Estimates from a network trained on simulations for materials that may not exist:

hexagonal carbon (P6_3/mmc, No. 194), Rh in dilute solid solution by ML-r²SCAN+rVV10 → solution energy E_sol (elemental solute reference) 5.53 eV
hexagonal metallic silver (P6_3/mmc, No. 194), Al in dilute solid solution by ML-DFT-r2SCAN → solution energy E_sol (elemental solute reference) -0.16 eV
hexagonal elemental ruthenium (P6_3/mmc, No. 194), Ti in dilute solid solution by ML-DFT-r2SCAN → solution energy E_sol (elemental solute reference) -1.09 eV
W (Pm-3n), dilute Si solute by ML-DFT-r2SCAN → solution energy E_sol (elemental solute reference) 0.19 eV
Sn (I41/amd), dilute Fe solute by ML-DFT-r2SCAN → solution energy E_sol (elemental solute reference) 1.41 eV
cubic elemental rhodium (Fm-3m, No. 225), As in dilute solid solution by ML-DFT-r2SCAN → solution energy E_sol (elemental solute reference) -0.21 eV
tetragonal scandium (I4_1/amd, No. 141), Fe in dilute solid solution by ML-DFT-r2SCAN → solution energy E_sol (elemental solute reference) 0.61 eV
face-centered cubic gold, Ta in dilute solid solution by ML-DFT-r2SCAN → solution energy E_sol (elemental solute reference) 0.41 eV
fcc palladium, Si in dilute solid solution by ML-DFT-r2SCAN → solution energy E_sol (elemental solute reference) -1.83 eV
cubic molybdenum (Im-3m, No. 229), Mn in dilute solid solution by ML-DFT-r2SCAN → solution energy E_sol (elemental solute reference) 0.24 eV
cubic beryllium (Fm-3m, No. 225), Ti in dilute solid solution by ML-DFT-r2SCAN → solution energy E_sol (elemental solute reference) 0.33 eV
Zr (P63/mmc), dilute Y solute by ML-DFT-r2SCAN → solution energy E_sol (elemental solute reference) 0.35 eV
tetragonal aluminium (I4/mmm, No. 139), Au in dilute solid solution by ML-DFT-r2SCAN → solution energy E_sol (elemental solute reference) -0.35 eV
orthorhombic elemental antimony (Cmce, No. 64), Y in dilute solid solution by ML-r²SCAN+rVV10 → solution energy E_sol (elemental solute reference) -1.42 eV
alpha-elemental tantalum, Ag in dilute solid solution by ML-DFT-r2SCAN → solution energy E_sol (elemental solute reference) 1.00 eV
cubic iridium (Im-3m, No. 229), Ru in dilute solid solution by ML-DFT-r2SCAN → solution energy E_sol (elemental solute reference) -0.12 eV
Nb (Im-3m), dilute P solute by ML-DFT-r2SCAN → solution energy E_sol (elemental solute reference) -1.41 eV
orthorhombic elemental phosphorus (Cmce, No. 64), Co in dilute solid solution by ML-r²SCAN+rVV10 → solution energy E_sol (elemental solute reference) 0.98 eV